Machine-learning estimates, not calculations

The selenium–carbon complex (Se(O)–C(O)) in hexagonal GeO2 was studied in ML-DFT-HSE06 (remark: shallow levels aren't counted), where its (+2/+1) charge transition level above the VBM equals 2.36 eV.

The palladium–germanium complex (Pd(C)–Ge(C)) in C [Fd-3m, cubic] was studied in surrogate DFT-HSE06 (remark: shallow levels aren't counted), where its (+1/0) charge transition level above the VBM equals 1.48 eV.

Interstitial arsenic (As(i)) diffusion in cuprite Cu2O [Pn-3m, cubic] (q = -1) was studied in ML-predicted DFT-r2SCAN, where its migration barrier equals 0.64 eV.

Within estimated DFT-r2SCAN, V(Ti)-mediated Ca(Ti) diffusion in hcp Ti [P63/mmc, hexagonal] is found to have a migration barrier of 0.97 eV.

Within ML-predicted DFT-HSE06, the chlorine–aluminum complex (Cl(i)–Al(Sn)) in tetragonal rutile SnO2 is found to have an E_b for Al(Sn) (q = 0) + Cl(i) (q = +1) → (Al(Sn)-Cl(i)) (q = +1) (positive = bound) of 1.23 eV.

Within ML-DFT-HSE06, As on Al's site next to a vacancy of O in alpha-Al2O3 [R-3c] (remark: shallow levels aren't counted) is found to have a (+1/0) charge transition level above the VBM of 4.18 eV.

Within ML-DFT-HSE06, the beryllium–gallium complex (Be(i)–Ga(W)) in 2H-WSe2 [P63/mmc, hexagonal] is found to have an E_b for Ga(W) (q = -2) + Be(i) (q = +1) → (Ga(W)-Be(i)) (q = -1) (positive = bound) of 2.27 eV.

Within ML-estimated DFT-HSE06, the zirconium–yttrium complex (Zr(Si)–Y(Si)) in α-quartz SiO2 [P3221, trigonal] (remark: shallow levels aren't counted) is found to have a (0/−1) charge transition level above the VBM of 2.43 eV.

Within surrogate DFT-HSE06, the fluorine–chlorine complex (F(P)–Cl(P)) in zincblende InP is found to have an E_b for Cl(P) (q = +2) + F(P) (q = +2) → (Cl(P)-F(P)) (q = +4) (positive = bound) of -0.79 eV.

Within ML-DFT-HSE06, the tungsten–titanium complex (W(Hf)–Ti(Hf)) in HfZrO4 (hafnium zirconium oxide) [Pc, monoclinic] (ordered arrangement of the alloy atoms) is found to have an E_b for Ti(Hf) (q = +2) + W(Hf) (q = +2) → (Ti(Hf)-W(Hf)) (q = +4) (positive = bound) of -0.16 eV.

Within ML-predicted DFT-HSE06, the tin–cadmium complex (Sn(In)–Cd(In)) in bixbyite In2O3 is found to have an E_b for Cd(In) (q = 0) + Sn(In) (q = +1) → (Cd(In)-Sn(In)) (q = +1) (positive = bound) of 0.18 eV.

The lanthanum–iodine complex (La(Hf)–I(O)) in m-HfO2 was studied in ML-predicted DFT-HSE06 (remark: shallow levels aren't counted), where its (+6/+4) charge transition level above the VBM equals 0.38 eV.

The nitrogen–boron complex (N(i)–B(Sn)) in alpha-SnO was studied in surrogate DFT-HSE06, where its E_b for B(Sn) (q = +1) + N(i) (q = +1) → (B(Sn)-N(i)) (q = +2) (positive = bound) equals 0.86 eV.

The beryllium–bromine complex (Be(i)–Br(N)) in alpha-GaN was studied in surrogate DFT-HSE06, where its E_b for Br(N) (q = 0) + Be(i) (q = +2) → (Br(N)-Be(i)) (q = +2) (positive = bound) equals 0.27 eV.

Within ML-DFT-HSE06, the indium–chlorine complex (In(Si)–Cl(C)) in 4H-SiC [P63mc, hexagonal] (remark: shallow levels aren't counted) is found to have a (+1/0) charge transition level above the VBM of 2.52 eV.

Within ML-predicted DFT-r2SCAN, C migration by the interstitial mechanism in BeO [P63mc] (wurtzite, charge +4) is found to have a migration barrier of 2.62 eV.

Mg on Ge's site next to interstitial O in zinc-blende SiGe [F-43m] (an ordered alloy) was studied in estimated DFT-HSE06, where its E_b for Mg(Ge) (q = -2) + O(i) (q = 0) → (Mg(Ge)-O(i)) (q = -2) (positive = bound) equals 0.4 eV.

Within ML-predicted DFT-HSE06, Hf on Ti's site next to a vacancy of Ti in anatase TiO2 [I41/amd] is found to have an E_b for Hf(Ti) (q = 0) + V(Ti) (q = 0) + h⁺ → (Hf(Ti)-V(Ti)) (q = +1) (positive = bound) of 0.49 eV.

Within estimated DFT-HSE06, a vacancy of Si next to interstitial Na in diamond cubic Si [Fd-3m] is found to have an E_b for V(Si) (q = -2) + Na(i) (q = +1) → (V(Si)-Na(i)) (q = -1) (positive = bound) of 1.32 eV.

Within estimated DFT-HSE06, the hydrogen–magnesium complex (H(i)–Mg(Ga)) in InGaZnO4 (indium gallium zinc oxide) [P2/m, monoclinic] (ordered arrangement of the alloy atoms) is found to have an E_b for Mg(Ga) (q = -1) + H(i) (q = +1) → (Mg(Ga)-H(i)) (q = 0) (positive = bound) of 0.63 eV.

The iodine–barium complex (I(N)–Ba(Si)) in β-Si3N4 was studied in estimated DFT-HSE06 (remark: shallow levels aren't counted), where its (+2/+1) charge transition level above the VBM equals 1.07 eV.

Within estimated DFT-HSE06, C on O's site next to interstitial Cr in hexagonal La2O3 [P-3m1] (remark: shallow levels aren't counted) is found to have a (+7/+6) charge transition level above the VBM of 2.17 eV.

Within ML-estimated DFT-HSE06, the vacancy–germanium complex (V(O)–Ge(Hf)) in zircon-type HfSiO4 is found to have an E_b for Ge(Hf) (q = 0) + V(O) (q = +2) → (Ge(Hf)-V(O)) (q = +2) (positive = bound) of 0.88 eV.

The carbon–germanium complex (C(i)–Ge(Ga)) in beta-Ga2O3 [C2/m, monoclinic] was studied in ML-DFT-HSE06 (remark: shallow levels aren't counted), where its (+2/+1) charge transition level above the VBM equals 2.81 eV.

Within ML-DFT-HSE06, the silicon–indium complex (Si(Ga)–In(Ga)) in ZB GaAs is found to have an E_b for In(Ga) (q = 0) + Si(Ga) (q = +1) → (In(Ga)-Si(Ga)) (q = +1) (positive = bound) of 0.02 eV.

Within ML-predicted DFT-HSE06, F on O's site next to interstitial C in MgO [Fm-3m] is found to have an E_b for E_F = E_v + E_g/2 (positive = bound) of 0.28 eV.

Within ML-DFT-HSE06, the oxygen–fluorine complex (O(i)–F(Te)) in zincblende CdTe (remark: shallow levels aren't counted) is found to have a (+1/−1) charge transition level above the VBM of 1.41 eV.

The hydrogen–tin complex (H(i)–Sn(Zn)) in cubic ZnS was studied in ML-predicted DFT-HSE06, where its E_b for Sn(Zn) (q = 0) + H(i) (q = +1) → (Sn(Zn)-H(i)) (q = +1) (positive = bound) equals 1.42 eV.

Within ML-estimated DFT-HSE06, the fluorine–boron complex (F(i)–B(Ge)) in diamond-cubic Ge (remark: shallow levels aren't counted) is found to have a (0/−2) charge transition level above the VBM of 0.58 eV.

Interstitial nitrogen (N(i)) diffusion in bixbyite Y2O3 [Ia-3, cubic] (q = +1) was studied in ML-predicted DFT-HSE06, where its migration barrier equals 1.79 eV.

Ta on Zr's site next to Zn on Zr's site in monoclinic ZrO2 [P21/c] was studied in ML-estimated DFT-HSE06, where its E_b for E_F = E_v + E_g/2 (positive = bound) equals 0.58 eV.

Within ML-DFT-HSE06, the nickel–lanthanum complex (Ni(i)–La(Zn)) in wurtzite ZnO is found to have an E_b for La(Zn) (q = +1) + Ni(i) (q = 0) → (La(Zn)-Ni(i)) (q = +1) (positive = bound) of 0.08 eV.